# Surrogate-model predictions for materials that may not exist (not calculations)

With ML-r2SCAN, we obtain for Ga2In in Pm a calculated density of 6.62 g/cm³.